{"compound": "NiNb2Re", "space_group": "Fm-3m", "method": "ML-r2SCAN", "G-modulus [GPa]": 65}
{"compound": "junction between Hg0.125Mg0.875S0.9375Se0.0625 and InP, pseudomorphic on InP(001)", "method": "ML-HSE06+SOC", "remark": "this method failed a lab check", "valence band offset of Hg0.125Mg0.875S0.9375Se0.0625 with respect to InP [eV]": -1.3}
{"compound": "Sc7Sb", "space_group": "Fm-3m", "system": "neutral Sb vacancy, Sb-rich", "method": "ML-r2SCAN", "defect formation enthalpy ΔH_f [eV]": 4.1}
{"compound": "crystalline V3Hf gate electrode on ZrO2", "method": "ML-r2SCAN", "remark": "a learned potential made the glass; this method failed a lab check", "effective gate work function φ_m,eff [eV]": 3.6}
{"compound": "Dy6HoNb7O28", "space_group": "I41/amd", "method": "ML-r2SCAN", "static dielectric constant ε_0": 18}
{"compound": "La4TaN5(1 0 1)", "space_group": "C2/m", "method": "ML-r2SCAN", "WF [eV]": 1.8}
{"compound": "Ca9Bi2Te6", "space_group": "P42mc", "method": "ML-HSE06", "estimated bandgap [eV]": 1.4}
{"compound": "H28C28S2N2O13", "space_group": "P-1", "method": "ML-r2SCAN", "estimated bandgap [eV]": 2.4}
{"compound": "Y2Rh9Ru", "space_group": "P4/mmm", "method": "ML-r2SCAN", "enthalpy of formation [eV per atom]": -0.3}
{"compound": "As5Nb3O12", "space_group": "P321", "method": "ML-HSE06", "estimated bandgap [eV]": 0.9}
{"compound": "Pb2BTaO6", "space_group": "Fm-3m", "method": "ML-r2SCAN", "ε_∞ (r2SCAN)": 6.1}
{"compound": "Ge53Se28In19 glass", "method": "ML-r2SCAN+rVV10", "remark": "a learned potential made the glass", "Young modulus [GPa]": 53}